Q: What does ML-r2SCAN+rVV10 with HSE06 band edges give for the aluminum nitride (10−10) (wurtzite type)/nickel (111) interface?
A: The electron barrier is 3.22 eV.

Task: estimate the ML-r²SCAN result for Na2Pb3HfS6 in C2/m.
Answer: hole mass 0.40 m_e

Task: estimate the ML-r2SCAN, averaged at 300 K, over all directions result for LiPS2 in No. 148.
Answer: mean hole mass 1.80 mₑ

Q: What does ML-PBEsol give for a (131)-oriented surface of HfTi2In3 in No. 65?
A: The surface energy is 1.46 J/m2.

Q: What does ML-r²SCAN give for amorphous alumina with a crystalline BeW overlayer, interfacial oxygen 4.5 nm⁻² (remark: a learned potential made the glass; this method failed a lab check)?
A: The effective work function is 4.44 eV.

Q: What does ML-r2SCAN+rVV10 give for a (010)-oriented surface of CuCrZrS4 in No. 8?
A: The ionization potential is 5.63 eV.

Q: What does ML-HSE06 give for RhCrTeO6 in No. 102?
A: The predicted band gap is 2.30 eV.

Q: What does ML-r²SCAN give for amorphous (Nb2O5)0.869(WO3)0.131 (remark: a learned potential made the glass)?
A: The static dielectric constant is 22.8.

Task: estimate the ML-r2SCAN with HSE06's shift result for amorphous Ge21As11Se68 (remark: a learned potential made the glass; this method failed a lab check).
Answer: predicted Tauc gap 1.74 eV

Task: estimate the ML-r2SCAN+rVV10 result for the indium oxide (01−12) (corundum structure)/hafnium (0001) interface (remark: this method failed a lab check).
Answer: work of separation 4.28 J/m²

Q: What does ML-r2SCAN+rVV10 give for a dilute solid solution of tin in antimony in No. 166?
A: The heat of solution from its element is 0.05 eV.

Q: What does ML-r²SCAN give for the amorphous SiO2/HfO2 interface with 10.9×10¹⁴ yttrium atoms per cm² added as an oxide layer (remark: a learned potential made the glass; this method failed a lab check; the HfO2 is largely crystalline)?
A: The threshold shift is -0.389 V.